{"formula": "orthorhombic Sc6Cu5Ag", "sg": "Cmmm, no. 65", "xc": "ML-r²SCAN", "interband ε_2 at 3 eV": 7.39}
{"formula": "cubic PtZnNb", "sg": "F-43m, no. 216", "xc": "ML-r²SCAN", "Young's modulus [GPa]": 138}